Values estimated by a neural network for materials that may not exist (not first-principles results):

| Crystal | Symmetry | Method | ε_2^inter(2 eV) |
|---|---|---|---|
| orthorhombic CuZr2O | Cmcm | ML-DFT-r2SCAN | 20.6 |
| orthorhombic Ni7Sc14La8Ca2O | Cmcm | ML-DFT-r2SCAN | 17.7 |
| orthorhombic Ru5Eu2B4 | Fmmm | ML-DFT-r2SCAN | 12.3 |
| Nb21Ga7Cu17Si | P6/mmm | ML-DFT-r2SCAN | 25.6 |
| Zn2SiIrRh | P3m1 | ML-DFT-r2SCAN | 15.0 |
| Y6HoCuRu5 | P3m1 | ML-DFT-r2SCAN | 14.8 |
| monoclinic Cu5Si | C2/m | ML-DFT-r2SCAN | 9.3 |
| orthorhombic AgTa3Ti2 | Cmmm | ML-DFT-r2SCAN | 18.8 |